ML-G0W0 with spin-orbit coupling predicts that Ag5Zn2F12 (Pc) has an estimated energy gap of 1.95 eV.